| Compound | Space group | Case | Method | Energy required to interchange two atoms on nearby lattice sites [eV] |
|---|---|---|---|---|
| Tc2NiGe | Fm-3m | Ni and Ge on each other's sites, charge: 0 | ML-r2SCAN meta-GGA | 1.00 |
| lead(II) oxide | Cmce | single O ↔ Pb site swap, charge: 0 | ML-r2SCAN meta-GGA | 6.32 |
| V₄As₃ | Cm | single As ↔ V site swap, charge: 0 | ML-r2SCAN meta-GGA | 4.48 |
| CaPtSi₂ | Cmcm | single Si ↔ Pt site swap, charge: 0 | ML-r2SCAN meta-GGA | 1.00 |
| BiCu₃O₄ | Ibam | single Cu ↔ Bi site swap, charge: 0 | ML-r2SCAN meta-GGA | 1.45 |
| Hf₂SnO₆ | P3̄m1 | single Sn ↔ Hf site swap, charge: 0 | ML-r2SCAN meta-GGA | 0.51 |
| SrCoAuP | P4/nmm | P and Co on each other's sites, charge: 0 | ML-r2SCAN meta-GGA | 3.22 |
| Cu₂Mo₂O₅ | Pmma | single Mo ↔ O site swap, charge: 0 | ML-r2SCAN meta-GGA | 9.08 |
| ScHfGe | I4/mmm | single Ge ↔ Hf site swap, charge: 0 | ML-r2SCAN meta-GGA | 3.04 |
| chromium nitride | P6̄m2 | single N ↔ Cr site swap, charge: 0 | ML-r2SCAN meta-GGA | 10.03 |
| tantalum nitride | P6̄m2 | single N ↔ Ta site swap, charge: 0 | ML-r2SCAN meta-GGA | 15.04 |
| GeZn₂O₃ | Cc | single Ge ↔ Zn site swap, charge: 0 | ML-r2SCAN+rVV10 | 1.27 |
| Sr2DyAsO6 | P63/m | Dy and Sr on each other's sites, charge: 0 | ML-r2SCAN meta-GGA | 2.13 |
| Ti₄C₃Bi | P6₃/mmc | single Ti ↔ Bi site swap, charge: 0 | ML-r2SCAN meta-GGA | 4.13 |
| Be₄Ge₃Sn | P2₁/m | single Ge ↔ Sn site swap, charge: 0 | ML-r2SCAN meta-GGA | -0.18 |
| YScGe2O7 | Fd-3m | Sc and Ge on each other's sites, charge: 0 | ML-r2SCAN meta-GGA | 2.62 |
| MoRh | Pmma | single Mo ↔ Rh site swap, charge: 0 | ML-r2SCAN meta-GGA | 0.90 |
| Os₅Al₃ | Pbam | single Os ↔ Al site swap, charge: 0 | ML-r2SCAN meta-GGA | 1.05 |
| NbMoMn3P5 | P3m1 | Mo and Nb on each other's sites, charge: 0 | ML-r2SCAN+rVV10 | -0.04 |
| SrZr₅ | P6/mmm | single Sr ↔ Zr site swap, charge: 0 | ML-r2SCAN meta-GGA | 1.45 |
| SrAlGe | P6̄m2 | single Ge ↔ Sr site swap, charge: 0 | ML-r2SCAN meta-GGA | 4.25 |
| BaCu₂S₃ | Immm | single Ba ↔ Cu site swap, charge: 0 | ML-r2SCAN meta-GGA | 2.86 |
| Ga₂Ge | Pnma | single Ga ↔ Ge site swap, charge: 0 | ML-r2SCAN meta-GGA | 0.20 |
| Ca3Ni4Ge4 | I-43m | Ge and Ni on each other's sites, charge: 0 | ML-r2SCAN meta-GGA | 1.72 |